ML estimates for real and hypothetical materials.

We ran ML-HSE06 + SOC on the interface of Al0.625Ga0.375P0.625Sb0.375 with In0.8125Ga0.1875As0.625P0.375, pseudomorphic on AlP0.75Sb0.25(001) (remark: this method failed a lab check) and found that its electron barrier from the first layer into the second is -0.52 eV.
When a (113)-oriented surface of InMg2Sc (space group P4/mmm, No. 123) is calculated with ML-r2SCAN meta-GGA, the surface energy is 1.07 J/m².
We ran ML-r2SCAN meta-GGA on a (10-2)-oriented surface of Li2LuTe4Y (space group P2/m, No. 10) (from the bulk band edges) and found that its ionization energy is 4.91 eV.
When the W5Si3(101)/Cu3Au(111) interface is calculated with ML-r2SCAN+rVV10 (remark: this method failed a lab check), the work of separation is 3.28 J/m².
We ran ML-DFT (PBEsol) on a (110)-oriented surface of GeMg (space group I41/a, No. 88) and found that its work function is 3.79 eV.
We ran ML-r2SCAN meta-GGA on the (10-10) surface of Ca3PdAl3Si2 (space group P-62m) and found that its surface energy is 1.04 J/m².
When Ba migration by the vacancy mechanism in BaCr(GeO4)2 (space group P-1) (charge: 2, path: the easiest) is calculated with ML-HSE06 on a learned potential's paths, the migration barrier is 1.74 eV.
We ran ML-r2SCAN+rVV10 on AgPO2F2 (space group C2/c) and found that its shear modulus is 8.1 GPa.
When a (10-12)-oriented surface of Hf2NbZn6 (space group P6/mmm, No. 191) is calculated with ML-r2SCAN meta-GGA, the surface energy is 1.84 J/m².
When PbTiO3/KNb0.5Sb0.5O3 on BaTiO3(001) is calculated with an ML model of a dielectric-dependent hybrid + SOC (remark: this method failed a lab check), the electron barrier from the first layer into the second is 0.64 eV.
When Ge11O30Pb (space group Pm, No. 6) is calculated with ML-r2SCAN+U, the estimated band gap is 1.55 eV.
When the interface of Al0.875Ga0.125As0.5Sb0.5 with In0.8125Al0.1875P, pseudomorphic on InP(001) is calculated with ML-HSE06 + SOC (remark: this method failed a lab check), the hole barrier from the first layer into the second is 0.53 eV.
We ran ML-r2SCAN+rVV10 on a (001)-oriented surface of AlO4Y3 (space group C2/m, No. 12) and found that its work function is 3.32 eV.
We ran ML-r2SCAN meta-GGA on a (20-21)-oriented surface of zinc monoselenide (space group P63/mmc, No. 194) and found that its surface energy is 0.26 J/m².
We ran ML-r2SCAN meta-GGA on a (001)-oriented surface of CoFe3Pt8 (space group Amm2, No. 38) and found that its work function is 5.20 eV.
When Si0.63P0.2B0.17O2.015 glass is calculated with ML-r2SCAN+rVV10 (remark: a learned potential made the glass), the density is 2.23 g/cm³.
When an YCu2/GaAs(001) Schottky junction is calculated with ML-r2SCAN meta-GGA, the interface energy is -0.92 J/m².
We ran ML-r2SCAN+rVV10 with HSE06 band edges on the Os(10-10)/1L-GaTe contact (remark: this method failed a lab check) and found that its electron barrier is 0.85 eV.
We ran ML-r2SCAN+rVV10 on BaSnAs2 (space group C2/c) and found that its formation energy is -0.76 eV per atom.
When Al3N7Nb6Ti6 (space group P-62m, No. 189) is calculated with ML-r2SCAN+rVV10, quasi-harmonic to first order, the mean linear thermal expansion at 300 K by r2SCAN is 6.6 10⁻⁶/K.
When Sn4GeTe4Se (space group P21) is calculated with ML-r2SCAN meta-GGA, the electronic permittivity by r2SCAN is 28.2.
When Ti0.84W0.16O2.16 glass is calculated with ML-r2SCAN with HSE06's shift (remark: a learned potential made the glass; this method failed a lab check), the estimated Tauc gap is 3.95 eV.
When the interface of β-In0.25Ga1.75O3 with β-Al0.75Ga1.25O3, pseudomorphic on β-Al0.75In0.5Ga0.75O3(001) is calculated with an ML model of a dielectric-dependent hybrid + SOC (remark: this method failed a lab check), the electron barrier from the first layer into the second is 0.70 eV.
We ran ML-r2SCAN meta-GGA on Ca2InRh2 (space group C2/c, No. 15) and found that its bulk modulus is 75 GPa.